Surrogate-model predictions

compound & space group & case & theory & remark & result \\
\hline
alpha-calcium fluoride & - & pair made of a Li interstitial and a Be interstitial (Li$_\text{i}$–Be$_\text{i}$) & estimated HSE06 & shallow levels aren't counted & E$_{c}$ − ε(3+/+) 3.47 eV \\
ferroelectric orthorhombic hafnia & - & pair made of an O interstitial and Hf-site Sn (O$_\text{i}$–Sn$_\text{Hf}$) & ML-predicted HSE06 & shallow levels aren't counted & E$_{c}$ − ε(2+/0) 5.1 eV \\
bixbyite indium(III) oxide & - & pair made of a Fe interstitial and In-site Mo (Fe$_\text{i}$–Mo$_\text{In}$) & ML-estimated HSE06 & shallow levels aren't counted & E$_{c}$ − ε(4+/3+) 1.58 eV \\
zinc-blende ZnSe & - & pair made of a C interstitial and Se-site Si (C$_\text{i}$–Si$_\text{Se}$) & ML-estimated HSE06 & shallow levels aren't counted & E$_{c}$ − ε(2+/+) 2.08 eV \\
monoclinic ZrO2 & P21/c & Ba on Zr's site next to Hf on Zr's site & surrogate HSE06 & shallow levels aren't counted & E$_{c}$ − ε(0/2−) 3.62 eV \\
4H-silicon carbide & P6$_{3}$mc & pair made of C-site Zn and Si-site P (Zn$_\text{C}$–P$_\text{Si}$) & ML-estimated HSE06 & shallow levels aren't counted & E$_{c}$ − ε(0/−) 1.81 eV \\
cubic zinc telluride & - & pair made of an O interstitial and a vacancy on the Zn sublattice (O$_\text{i}$–V$_\text{Zn}$) & ML-predicted HSE06 & shallow levels aren't counted & E$_{c}$ − ε(+/0) 2.17 eV \\
zinc-blende GeSi & - & pair made of a Mn interstitial and Si-site Sb (Mn$_\text{i}$–Sb$_\text{Si}$), ordered alloy structure & ML-HSE06 & shallow levels aren't counted & E$_{c}$ − ε(+/0) 0.19 eV \\